{"compound": "Sc₂Te₂S", "space_group": "C2/c, monoclinic", "system": "neutral v_S", "method": "ML-r2SCAN+rVV10", "change in total supercell magnetisation on introducing a vacancy [Bohr magnetons]": 0.008}
{"compound": "C₁₅H₁₉ClN₂OS", "space_group": "P1̄, triclinic", "system": "neutral v_O", "method": "ML-DFT (r2SCAN)", "change in total supercell magnetisation on introducing a vacancy [Bohr magnetons]": 0.003}
{"compound": "AuVGe", "space_group": "P6̄2m, hexagonal", "system": "neutral Va_Au", "method": "ML-DFT (r2SCAN)", "change in total supercell magnetisation on introducing a vacancy [Bohr magnetons]": 0.031}
{"compound": "Pd₇Se₄", "space_group": "P3₁21, trigonal", "system": "neutral v_Se", "method": "ML-DFT (r2SCAN)", "change in total supercell magnetisation on introducing a vacancy [Bohr magnetons]": -0.001}
{"compound": "Ba₂PdTiO₆", "space_group": "Fm3̄m, cubic", "system": "neutral v_O", "method": "ML-r2SCAN+rVV10", "change in total supercell magnetisation on introducing a vacancy [Bohr magnetons]": 0.001}
{"compound": "Tl₂HgSnSe₂S₂", "space_group": "C2, monoclinic", "system": "neutral v_Se", "method": "ML-DFT (r2SCAN)", "change in total supercell magnetisation on introducing a vacancy [Bohr magnetons]": 0.001}
{"compound": "ScInN", "space_group": "F-43m", "system": "neutral N vacancy", "method": "ML-DFT (r2SCAN)", "change in total supercell magnetisation on introducing a vacancy [Bohr magnetons]": -0.006}
{"compound": "YMg₃₀NiO₃₂", "space_group": "P4/mmm, tetragonal", "system": "neutral v_O", "method": "ML-r2SCAN+U", "change in total supercell magnetisation on introducing a vacancy [Bohr magnetons]": 0.007}
{"compound": "Li10ZnP4S16", "space_group": "P1", "system": "neutral S vacancy", "method": "ML-DFT (r2SCAN)", "change in total supercell magnetisation on introducing a vacancy [Bohr magnetons]": 0.001}
{"compound": "milotaite (PdSbSe)", "system": "neutral v_Se", "method": "ML-DFT (r2SCAN)", "change in total supercell magnetisation on introducing a vacancy [Bohr magnetons]": 0.000}
{"compound": "Pa₄O₅", "space_group": "Cmmm, orthorhombic", "system": "neutral v_O", "method": "ML-DFT (r2SCAN)", "change in total supercell magnetisation on introducing a vacancy [Bohr magnetons]": 0.015}
{"compound": "Th₃MnGe₅", "space_group": "P6̄2m, hexagonal", "system": "neutral v_Mn", "method": "ML-DFT (r2SCAN)", "change in total supercell magnetisation on introducing a vacancy [Bohr magnetons]": 3.129}